Neural-network predictions for known or invented materials.

When an isolated Bi impurity in Ir (#194) is calculated with ML-r2SCAN, the solution enthalpy referenced to the pure solute element is 3.11 eV.